# Predictions of a model fitted to DFT for known or invented materials

With ML-r2SCAN+rVV10, we obtain for Li4BaSe3 (R-3m) a cohesive energy (E_coh) of 3.70 eV atom⁻¹.
With ML-r²SCAN, we obtain for Zr2Ga (Pnma) a cohesive energy (E_coh) of 5.23 eV atom⁻¹.
With ML-r²SCAN, we obtain for Sb3Fe5Mg2 (P4mm) a cohesive energy (E_coh) of 3.42 eV atom⁻¹.
With ML-r²SCAN, we obtain for Y3AgAu2Zn2In (Amm2) a cohesive energy (E_coh) of 3.71 eV atom⁻¹.